Properties predicted by machine learning for materials that may not exist (not simulated directly)

formula & space group & case & functional & remark & result \\
\hline
potassium iodide (110) on a MgAl$_2$Se$_4$ (0001) substrate & - & - & ML-r²SCAN+rVV10 with HSE06 band edges & - & valence offset (film less substrate) -0.63 eV \\
WTe$_3$O$_{12}$ & No. 2 & - & ML-r²SCAN & - & mean electron mass 0.63 electron masses \\
NaCoF6 & P42/mcm & (112) surface & ML-r²SCAN+U+rVV10 & - & surface energy 0.27 J/m² \\
Nb$_2$CuS$_6$ (2L) & - & - & ML-r²SCAN+rVV10 & this method failed a lab check & work of separation 0.348 J/m² \\